Estimates for ideal, clean interfaces

crystal, theory, remark, W_sep [J/m2]
Bi (0001) coating on Ti-terminated Ti2AlC (0001) (211 MAX type), surrogate r²SCAN+rVV10, "this method has passed no lab check, and failed one on pairs that react", 2.2
P63/mmc Cd (10-10)/Cmcm TiSi2 (001), surrogate r²SCAN+rVV10, -, 1.4